Estimates, from a fitted model

Slide 4: B2NiV at a glance
ML-estimated atomic volume: 8.64 Å³
Slide 4: InNa2 at a glance
ML-estimated Young's modulus: 29 GPa
Slide 4: TiPH9C2S5Cl2 at a glance
ML-estimated atomic volume: 15.47 Å³
Slide 4: Ag6CaPd3S7 at a glance
ML-estimated bandgap: 0.83 eV
Slide 4: Te0.62MoSe1.38 at a glance
ML-estimated Debye characteristic temperature: 239 K
Slide 4: HfAl0.95Ga0.05 (Cmcm) at a glance
ML-estimated atomic volume: 18.85 Å³
Slide 4: antimony pentafluoride at a glance
ML-estimated bandgap: 6.11 eV
Slide 4: HfGa5Ge3 at a glance
ML-estimated Debye characteristic temperature: 277 K
Slide 4: Ni6Sn2Mo at a glance
ML-estimated Debye characteristic temperature: 305 K
Slide 4: CuLu2O4 at a glance
ML-estimated bandgap: 1.69 eV
Slide 4: GaNiPt [Pnma] at a glance
ML-estimated Debye characteristic temperature: 239 K
Slide 4: B2Mg0.94Zn0.06CO6 at a glance
ML-estimated static dielectric constant: 6.6